InMo2O8Rb in Pnma / ML-r²SCAN / energy separation to the next conduction band: 0.00 eV